Estimated by a model fitted to DFT

* ferroelectric orthorhombic HfO2, Al_Hf-Fe_i pair: estimated HSE06 pair binding energy at total charge 0 0.9 eV
* silicon, Sr_Si with a neighbouring V_Si in the -2 charge state: ML-predicted r2SCAN energy barrier for diffusion (excluding formation) 2.58 eV
* 4H-SiC [P63mc], first-neighbour pair formed by S occupying one C site and Mg occupying one C site: estimated HSE06 binding energy (positive if they attract) (Mg_C(0) + S_C(+2) → Mg_C–S_C(+2)) 0.64 eV